These calculated values have been blurred a little, so none is exact

Compound  System  Functional  Result
polar orthorhombic HfO2  In in place of one Hf atom  approximate HSE06  location of ε(0/-1) above the valence band edge 0.97 eV
bixbyite Sc2O3  nearest-neighbor pair of a missing O atom and N at an O site  approximate HSE06  0/-1 ionization level above the VBM 4.41 eV